Estimates, from a fitted model

For each compound: ML-estimated ε_∞; ML-estimated volume per atom [Å³]; ML-estimated hardness [GPa]; ML-estimated Debye temperature θ_D [kelvin]
Y₀.₅₅VBi₀.₄₅O₄ (I4₁/amd) | 4.66 13.7 5.4 380
Sr₄Fe₃.₉₅Zn₀.₀₅O₁₁ | 7.4 12.1 7.7 460
Tm₂Zn₃Cr₆Ag₂S₁₆ | 7.7 18.9 4.24 300
AuP₂ (Pa-3) | 15.7 18.4 5.7 280
SmTa2In3Te2N6 | 9.1 17.3 6.1 290
Mg₀.₁Be₀.₉Te (F-43m) | 6.6 23 3.38 310
Cs₃Ce₃MnIn₂S₁₀ | 4.50 29 2.06 200
EuTiPO₆ | 3.82 11.9 7.6 490
Zn₀.₅₆Cd₀.₄₄S | 5.1 22 1.67 270
K₀.₈Tl₀.₂Br (Pm-3m) | 2.80 36 0.167 150
Te₀.₁₃Se₀.₈₇ | 10.4 27 0.84 160
NaMg₃As₅Si₂ | 8.5 23 4.37 290
BaZn₃Zr₄O₁₂ | 4.26 12.4 9.9 500
Al₀.₁In₁.₉Se₃ | 6.7 28 1.99 180
Sr₂Mg₂Fe₁₂O₂₂ | 4.83 11.6 7.6 500
TeF₆ | 1.90 15.2 1.22 180